Output of a DFT surrogate:

With ML-HSE06 + spin-orbit coupling, we obtain for InAsP (56.25% P)/MgSeTe (18.75% Te) grown on CdSe(001) (remark: this method failed a lab check) a conduction band offset of MgSe0.8125Te0.1875 with respect to InAs0.4375P0.5625 of 1.13 eV.
With ML-r2SCAN+rVV10 with HSE06 band edges, we obtain for Fd-3m ZnGa2O4(100) on R-3m LiRhO2(10-14) a valence band offset of ZnGa2O4 with respect to LiRhO2 of -2.63 eV.
Calculations on CsH(NO3)2 (No. 12) with ML-r2SCAN yield a high-frequency dielectric constant of 2.24.
With ML-HSE06, we obtain for the (101) facet of SiS2 (No. 122) (from the bulk band edges) an ionization potential (IP) of 8.06 eV.
Calculations on a N_S center in NbS3 (No. 14) with ML-HSE06 (remark: further charges may be stable) yield an E(+/0) - E_VBM of 0.38 eV.
With ML-r2SCAN, we obtain for the (010) facet of H6Mn2ON2S (No. 7) an ionization potential (IP) of 4.02 eV.
With an ML model of the study of adsorption in HSE06+D4 (starting from r2SCAN's structures), we obtain for the (10-10) surface of In2Si (P-62m) a H adsorption energy (HSE06+D4) of 0.04 eV.
With ML-r2SCAN, we obtain for a V_O^0 center in BiTi3O6 (No. 2) (O-rich chemical potentials) a formation energy E_f of 5.47 eV.